Machine-learning estimates, not calculations

Task: estimate the ML-predicted r2SCAN+rVV10 result for a SrPd2 (111)/SiGe (110) junction (remark: this method failed a lab check: work of separation).
Answer: work of separation 2.07 J/m^2

Q: What does ML-predicted r2SCAN+rVV10 give for a Ru4Si3 (001)/PaAs2 (001) junction?
A: The work of separation is 2.35 J/m^2.

Task: estimate the ML-predicted r2SCAN+rVV10 result for Pnma Ni2Si(101) on F-43m GaSb(111)A (remark: this method failed a lab check: work of separation).
Answer: work of separation 1.88 J/m^2

Task: estimate the ML-predicted r2SCAN+rVV10 result for a ScPdSb (100)/ScNiSb (100) junction.
Answer: work of separation 2.42 J/m^2